Estimates, from a fitted model

Columns: ML-estimated E_g [eV]; ML-estimated formation enthalpy per atom [eV per atom]; ML-estimated polycrystalline Young's modulus [gigapascals]; ML-estimated bulk modulus [GPa]; ML-estimated average atomic volume [Å³/atom]
cesium indium gallium sulfide (CsIn4.5Ga0.5S8) 2.5, -0.91, 45.1, 35.4, 25.4
tantalum iodide (TaI3) 0.56, -0.54, 28.6, 18.6, 33.8
bismuth dysprosium vanadium oxide (Bi0.9Dy0.1VO4) 2.7, -2.06, 91, 80, 13.81
Li0.94Tl0.06NiPO4 4.9, -2.25, 152, 96, 10.08
Na3Ce0.01Y0.99P2O8 7.3, -2.91, 91, 69, 12.52
sodium zinc tin oxide (Na2ZnSnO4) 3.5, -1.92, 103, 88, 12.75
Bi2S2.25O0.75 1.0, -0.58, 67, 58, 22.6
cerium thallium sulfide (CeTlS2) 1.9, -1.70, 59, 43.3, 27.8